Estimates only: a machine-learned model predicted what each named method would give, and no value below is a calculation or measurement. Some random noise has been added.

What does ML-r2SCAN give for the segregation energy (best interface site versus semiconductor bulk, negative values favour pile-up) of Zn at an interstitial site at the interface between Mo3Si and Ge(110) (remark: an idealized interface)? about -2.2 eV.
Result for a single Li interstitial placed at the Hf2Au-on-Si(110) interface (remark: an idealized interface), ML-r2SCAN level, interface segregation energy: -0.8 eV.
Based on ML-r2SCAN, the segregation energy (minimum dopant energy over interface sites minus its energy within the semiconductor) for the amorphous Y2O3/SiGe(001) interface with the N_Si substitutional defect (remark: an idealized interface; a learned potential made the glass) is estimated at -2.06 eV.
We report the ML-r2SCAN best-site segregation energy (interface minus semiconductor interior) for one Ge atom in place of a host Si atom at the buried interface of SrGe-covered Si(110) (remark: an idealized interface) as -0.1 eV.
For an extra Au atom between lattice sites at the boundary between Ge(111) and a film of La (remark: an idealized interface), ML-r2SCAN gives the segregation energy (energy change on moving the dopant from inside the semiconductor to its most stable interface site) as -4.11 eV.
The minimum segregation energy (interface minus semiconductor interior, at the most favourable site) for interstitial Cr where Zr5Si3 meets Si(111) (remark: an idealized interface), according to ML-r2SCAN, is -3.3 eV.
Density functional theory with ML-r2SCAN puts the interfacial segregation energy for Zn at a site normally held by Si at the boundary between Si(001) and a film of PtGe (remark: an idealized interface) at about -1.4 eV.
With exchange and correlation described by ML-r2SCAN, the best-site segregation energy (interface minus semiconductor interior) for substitutional Bi on the Si site at the interface of SiGe(110) with an overlayer of Tm (remark: an idealized interface) is -1.64 eV.
ML-r2SCAN puts the segregation energy for an interface between amorphous SiO1.22N0.52 and SiGe(001) containing substitutional Bi on the Si site (remark: an idealized interface; a learned potential made the glass) at -1.3 eV.
